Estimated by a model fitted to DFT

Crystal, Symmetry, Case, Theory, Result
theta-Al2O3, C2/m, B_Al substitutional defect next to Si at a site normally held by Al, ML-HSE06, "complex binding energy, B_Al(+1) + Si_Al(+1) → B_Al–Si_Al(+2) -0.41 eV"
4H-SiC, -, Te_C-H_i complex, ML-HSE06, fixed-charge binding energy (q = +1) 1.66 eV
GaN, P63mc, "Au(i) [-1], wurtzite", ML-estimated r2SCAN, migration barrier 0.98 eV
HfO2, P21/c, "migration of interstitial Ni, monoclinic, charge +1", ML-estimated r2SCAN, migration enthalpy 2.63 eV